Machine-learning estimates, not calculations

[surrogate DFT-HSE06] ferroelectric orthorhombic hafnia, O–La complex (Oᵢ–La_Hf): binding energy of the complex for Fermi energy at the conduction band edge (energy released on pairing) = 0.37 eV
[ML-estimated DFT-HSE06] α-tin monoxide, In–B complex (In_Sn–B_Sn) (remark: shallow levels aren't counted): acceptor level (0/−1) above Ev = 0.6 eV
[ML-predicted DFT-HSE06] α-quartz silica [P3₂21, No. 154], Sb–Sb complex (Sb_Si–Sb_Si) (remark: shallow levels aren't counted): transition level (0/−2) above Ev = 5.6 eV
[estimated DFT-HSE06] beta-silicon carbide, K–H complex (Kᵢ–Hᵢ): binding energy of the complex for neutral defects (energy released on pairing) = 1.85 eV
[surrogate DFT-HSE06] HfZrO₄ (HZO) [Pc, No. 7], Sc–Cd complex (Sc_Zr–Cd_Zr), chemically ordered alloy (remark: shallow levels aren't counted): transition level (−1/−3) above Ev = 1.41 eV
[ML-DFT-HSE06] m-zirconium dioxide, Ta–C complex (Ta_Zr–C_Zr): binding energy of the complex for C_Zr⁻⁴ + Ta_Zr⁰ → (C_Zr–Ta_Zr)⁻⁴ (energy released on pairing) = 0.71 eV
[ML-estimated DFT-r2SCAN] rutile tin dioxide, interstitial vanadium diffusion, charge state +2: migration barrier = 1.01 eV
[ML-estimated DFT-HSE06] α-quartz GeO2 [P3121], vacancy of O next to interstitial Cl: binding energy of the complex for neutral defects (energy released on pairing) = 1.38 eV